Estimates for ideal, clean interfaces

Q: What does ML-predicted r²SCAN+rVV10 give for I-4 Ti3Ge(101) on R-3m B13C2(01-12)?
A: The W_sep is 4.6 J m⁻².

Task: estimate the ML-predicted r²SCAN+rVV10 result for the monoclinic Te2O5(001)/cubic Li3Sb(111) interface.
Answer: W_sep 1.29 J m⁻²

Q: What does ML-predicted r²SCAN+rVV10 give for the tetragonal Bi2O2Te(112)/orthorhombic TaVO5(100) interface?
A: The W_sep is 0.43 J m⁻².

Task: estimate the ML-predicted r²SCAN+rVV10 result for the perovskite Ti3AlC(100)/cubic BP(100) interface (remark: this method failed a lab check: work of separation).
Answer: W_sep 3.82 J m⁻²

Q: What does ML-predicted r²SCAN+rVV10 give for the hexagonal CuS(0001)/hexagonal Ti(0001) interface?
A: The W_sep is 4.78 J m⁻².

Q: What does ML-predicted r²SCAN+rVV10 give for Fm-3m InTe(110) on P2/c Lu2WO6(001) (remark: this method failed a lab check: work of separation)?
A: The W_sep is 0.78 J m⁻².

Q: What does ML-predicted r²SCAN+rVV10 give for the tetragonal ZrSiS(001)/C15 LuIr2(100) interface?
A: The W_sep is 2.2 J m⁻².

Task: estimate the ML-predicted r²SCAN+rVV10 result for the cubic GaN(110)/tetragonal BaHI(001) interface.
Answer: W_sep 0.56 J m⁻²